Estimates from a network trained on simulations for possibly hypothetical materials:

1. CrSe2 (P-3m1): ML-r²SCAN+rVV10 ħω_p,min 3.34 eV
2. W6MnSi2 (P-62m): ML-r²SCAN ħω_p,min 3.02 eV
3. InMg4Pd5 (P4/mmm): ML-r²SCAN ħω_p,min 6.14 eV
4. hexagonal Co₁₆TaDyFr₃Se₃ (P6/mmm): ML-r²SCAN ħω_p,min 0.83 eV